## P4/mmm TiAl(110) on Fdd2 Au2O3(010), fit 2
ML-r2SCAN+rVV10 results
remark: this method failed a lab check
interface separation energy: 6.49 J m⁻²

## orthorhombic CdP2(100)/tetragonal LaOF(100) interface
ML-r2SCAN+rVV10 results
remark: this method failed a lab check
interface separation energy: 0.86 J m⁻²

## Pnma Ru2Si(001) on Fm-3m CaTe(100)
ML-r2SCAN+rVV10 results
remark: this method failed a lab check
interface separation energy: 1.27 J m⁻²

## cubic NaF(100)/tetragonal BaCu2O2(112) interface
ML-r2SCAN+rVV10 results
remark: this method failed a lab check
interface separation energy: 0.50 J m⁻²

## orthorhombic Ir2Si(100)/tetragonal IrO2(110) interface
ML-r2SCAN+rVV10 results
remark: this method failed a lab check
interface separation energy: 2.95 J m⁻²

## trigonal BaMg2P2(10-11)/orthorhombic Ta5B6(111) interface
ML-r2SCAN+rVV10 results
remark: this method failed a lab check
interface separation energy: 1.65 J m⁻²

## tetragonal CoGa3(100)/orthorhombic Ca3VN3(001) interface, fit 2
ML-r2SCAN+rVV10 results
remark: this method failed a lab check
interface separation energy: 1.80 J m⁻²

## P63/mmc Pm(0001) on P4/nmm BaHBr(001)
ML-r2SCAN+rVV10 results
remark: this method failed a lab check
interface separation energy: 0.59 J m⁻²

## cubic Au(111)/orthorhombic ZrGe2(021) interface
ML-r2SCAN+rVV10 results
remark: this method failed a lab check
interface separation energy: 2.06 J m⁻²

## cubic C(111)/rhombohedral Sb2Te2Se(0001) interface
ML-r2SCAN+rVV10 results
remark: this method failed a lab check
interface separation energy: 1.09 J m⁻²

## cubic BaO(100)/orthorhombic Ta3N5(110) interface
ML-r2SCAN+rVV10 results
remark: this method failed a lab check
interface separation energy: 1.39 J m⁻²

## hexagonal MoS2(0001)/cubic NaCl(100) interface
ML-r2SCAN+rVV10 results
remark: this method failed a lab check
interface separation energy: 0.25 J m⁻²

## cubic ScN(100)/orthorhombic LaAsTe(001) interface
ML-r2SCAN+rVV10 results
remark: this method failed a lab check
interface separation energy: 0.84 J m⁻²

## Fm-3m NbC(100) on Pm-3n Mo3Ga(100)
ML-r2SCAN+rVV10 results
remark: this method failed a lab check
interface separation energy: 3.17 J m⁻²

## cubic Au(100)/tetragonal CuGaS2(101) interface, fit 2
ML-r2SCAN+rVV10 results
remark: this method failed a lab check
interface separation energy: 1.15 J m⁻²

## cubic ErMg(100)/monoclinic Ba2ZnO3(001) interface, fit 3
ML-r2SCAN+rVV10 results
remark: this method failed a lab check
interface separation energy: 1.55 J m⁻²